Estimated by a model fitted to DFT

[ML-predicted r2SCAN+rVV10] tetragonal Co2B (101)/cubic Au (110) junction: W_sep = 2.9 J m-2
[ML-predicted r2SCAN+rVV10] cubic Cu3Au (100)/tetragonal CuGaS2 (101) junction (remark: this method failed a lab check: work of separation): W_sep = 1.66 J m-2
[ML-predicted r2SCAN+rVV10] Pm-3m MgPd(110) on Fm-3m KBr(110) (remark: this method failed a lab check: work of separation): W_sep = 0.45 J m-2
[ML-predicted r2SCAN+rVV10] cubic Ac (111)/cubic Au (111) junction: W_sep = 2.75 J m-2
[ML-predicted r2SCAN+rVV10] hexagonal Ti2GaC (0001)/orthorhombic Mo2C (010) junction: W_sep = 4.83 J m-2
[ML-predicted r2SCAN+rVV10] rhombohedral MgB9N (0001)/monoclinic Ta2O5 (100) junction: W_sep = 1.68 J m-2
[ML-predicted r2SCAN+rVV10] cubic YNi2 (110)/rhombohedral RbLuSe2 (0001) junction (remark: this method failed a lab check: work of separation): W_sep = 0.34 J m-2
[ML-predicted r2SCAN+rVV10] cubic FeNi3 (110)/orthorhombic Cu3Al (100) junction: W_sep = 3.48 J m-2